Surrogate-model predictions

orthorhombic Cs$_{2}$S$_{3}$(010)/rhombohedral NaTmS$_{2}$(10-14) stack
functional: estimated r2SCAN+rVV10
work of separation per unit area: 0.4 J m-2

α2-Ti$_{3}$Al(0001)/tetragonal BaCu$_{2}$O$_{2}$(100) stack
functional: estimated r2SCAN+rVV10
remark: this method failed a lab check: work of separation
work of separation per unit area: 2.64 J m-2